Values estimated by a neural network for real and hypothetical materials.

The (110) surface of CsBF4 (P42/nmc) (from the bulk band edges) was studied in ML-HSE, where its VBM depth below vacuum equals 10.1 eV.